Estimates for ideal, clean interfaces

Pbcn Rh2O3(010) on R-3c NdAlO3(11-20) by ML-estimated r2SCAN+rVV10 -> work of separation 2.45 J/m²
cubic NiSi2(110)/cubic Mo(110) junction by ML-estimated r2SCAN+rVV10 -> work of separation 4.38 J/m²
cubic Nb3Pt(111)/hexagonal CaAgAs(10-10) junction by ML-estimated r2SCAN+rVV10 (remark: this method failed a lab check: work of separation) -> work of separation 2.98 J/m²
cubic ScPt(110)/trigonal Nd2O2Se(01-11) junction by ML-estimated r2SCAN+rVV10 (remark: this method failed a lab check: work of separation) -> work of separation 1.23 J/m²
orthorhombic FeAl3Si2(100)/hexagonal VB2(10-12) junction by ML-estimated r2SCAN+rVV10 -> work of separation 3.34 J/m²
Fd-3m LiZn(111) on Pnma Ni2Ge(101) by ML-estimated r2SCAN+rVV10 -> work of separation 2.01 J/m²
P63/mmc Ti3Al(20-21) on Pm-3m SrMg(111) by ML-estimated r2SCAN+rVV10 -> work of separation 2.06 J/m²
cubic ErMg(110)/cubic NbRh3(111) junction by ML-estimated r2SCAN+rVV10 -> work of separation 3.74 J/m²
orthorhombic Cr3C2(100)/cubic CsPbCl3(100) junction by ML-estimated r2SCAN+rVV10 (remark: this method failed a lab check: work of separation) -> work of separation 1.76 J/m²
Fd-3m TiW(100) [bcc (100)] on Pm-3m ThRh3(100) by ML-estimated r2SCAN+rVV10 -> work of separation 5.98 J/m²
I4/mcm Zr2Ni(101) on Fm-3m PbSe(110) by ML-estimated r2SCAN+rVV10 (remark: this method failed a lab check: work of separation) -> work of separation 2.55 J/m²
hexagonal YGa2(10-11)/orthorhombic TiB(101) junction by ML-estimated r2SCAN+rVV10 -> work of separation 3.05 J/m²
V(110) coating on LaInO3(001) by ML-estimated r2SCAN+rVV10 (remark: this method failed a lab check: a work of adhesion's change between two substrates) -> work of separation 3.95 J/m²
trigonal Ta2N(10-10)/rhombohedral GaF3(01-12) junction by ML-estimated r2SCAN+rVV10 (remark: this method failed a lab check: work of separation) -> work of separation 2.16 J/m²
hexagonal Dy(0001)/rhombohedral MoS2(0001) junction by ML-estimated r2SCAN+rVV10 (remark: this method failed a lab check: work of separation) -> work of separation 1.77 J/m²
Pm-3m AuZn(100) on Pm-3m SrHg(110) by ML-estimated r2SCAN+rVV10 -> work of separation 2.04 J/m²